Machine-learning estimates.

Ga2TlF6 (No. 12) by ML-r2SCAN → effective mass of holes 2.47 m_0
Na2ZrSe2S (No. 15) by ML-r2SCAN+rVV10 → effective mass of holes 0.74 m_0
FrAuThTe3 (No. 63) by ML-r2SCAN+rVV10 → effective mass of holes 0.58 m_0
La8Ti5ReO24 (No. 148) by ML-r2SCAN+U → effective mass of holes 9.4 m_0
HgZn2Be2S5 (No. 36) by ML-r2SCAN+rVV10 → effective mass of holes 0.98 m_0
Cs2BaSiO4 (No. 64) by ML-r2SCAN → effective mass of holes 5.5 m_0
C20H18Nb4O4 (No. 2) by ML-r2SCAN+rVV10 → effective mass of holes 10.4 m_0
KTl2AlI4 (No. 10) by ML-r2SCAN+rVV10 → effective mass of holes 0.49 m_0
La3YHf4O14 (No. 166) by ML-r2SCAN → effective mass of holes 1.68 m_0
Rb6Pu9Al2TePd3O42 (Cm) by ML-r2SCAN → effective mass of holes 8.0 m_0
CuZn4InAlO8 (No. 14) by ML-r2SCAN, averaged at 300 K, over all directions → average effective mass of holes 4.6 m_0
Ir6H12BiO4P2Br (No. 1) by ML-r2SCAN+rVV10 → effective mass of holes 1.31 m_0